Estimates for ideal, clean interfaces

crystal & theory & remark & work of separation [J/m2] \\
\hline
Hf (10$\bar{1}$1)/CoPt (001) interface & estimated r2SCAN+rVV10 & - & 5.25 \\
P6/mmm HfB2(0001) on P42/mnm IrO2(100) & estimated r2SCAN+rVV10 & - & 5.91 \\
CuAu (101) deposited on Sr-terminated SrZrO$_{3}$ (101) & estimated r2SCAN+rVV10 & this method failed a lab check: a work of adhesion's change between two substrates & 0.93 \\
Pm-3m FeCo(110) on P3121 BeF2(10-10) & estimated r2SCAN+rVV10 & this method failed a lab check: work of separation & 0.69 \\
Mn$_{5}$Ge$_{3}$ (10$\bar{1}$0)/WO$_{3}$ (001) interface & estimated r2SCAN+rVV10 & this method failed a lab check: work of separation & 1.05 \\
ZrRh$_{3}$ (110)/Ir$_{3}$Si (110) interface & estimated r2SCAN+rVV10 & - & 4.84 \\
P63/mmc Zn(0001) on P6/mmm SrPd5(0001) & estimated r2SCAN+rVV10 & - & 3.37 \\
SrTiO$_{3}$ (110)/Rb$_{2}$O (110) interface & estimated r2SCAN+rVV10 & - & 0.74 \\
MgGeAs$_{2}$ (110)/ThNiSn (110) interface & estimated r2SCAN+rVV10 & - & 1.67 \\
Zn (0001)/Pd$_{3}$Sn (111) interface & estimated r2SCAN+rVV10 & - & 2.08 \\
Ibam Ti6Ge5(010) on I4/mmm MoSi2(101) & estimated r2SCAN+rVV10 & - & 3.2 \\
LiPb (11$\bar{2}$0)/K$_{3}$AuO (100) interface & estimated r2SCAN+rVV10 & this method failed a lab check: work of separation & 0.54 \\
TaON (100)/InTaO$_{4}$ (010) interface & estimated r2SCAN+rVV10 & - & 1.68 \\
Pm-3m NdZn(100) on Pnma LaAsTe(001) & estimated r2SCAN+rVV10 & this method failed a lab check: work of separation & 1.65 \\
LaCuOS (001)/SrCuAs (10$\bar{1}$0) interface & estimated r2SCAN+rVV10 & - & 1.38 \\
Ta$_{2}$C (0001)/La$_{2}$O$_{2}$Te (103) interface & estimated r2SCAN+rVV10 & this method failed a lab check: work of separation & 1.74 \\
AgAlTe$_{2}$ (110)/Sr$_{2}$NBr (10$\bar{1}$4) interface & estimated r2SCAN+rVV10 & - & 0.69 \\
KSmS$_{2}$ (10$\bar{1}$4)/SnO$_{2}$ (101) interface & estimated r2SCAN+rVV10 & - & 0.98 \\
Ni$_{3}$Si (110)/Cu$_{2}$GeTe$_{3}$ (010) interface & estimated r2SCAN+rVV10 & - & 2.42 \\
TmMg (100)/VB (010) interface & estimated r2SCAN+rVV10 & - & 3.44 \\
Fm-3m Au(110) on Fm-3m HfN(100) & estimated r2SCAN+rVV10 & - & 2.37 \\
SrGeTeO$_{6}$ (11$\bar{2}$0)/rhombohedral Ga$_{2}$O$_{3}$ (10$\bar{1}$1) interface & estimated r2SCAN+rVV10 & - & 1.75 \\
MoGe$_{2}$ (001)/SiC (111)B [F$\bar{4}$3m] interface & estimated r2SCAN+rVV10 & this method failed a lab check: work of separation & 3.23 \\
LiPd (10$\bar{1}$1)/CaZnF$_{4}$ (101) interface & estimated r2SCAN+rVV10 & this method failed a lab check: work of separation & 1.98 \\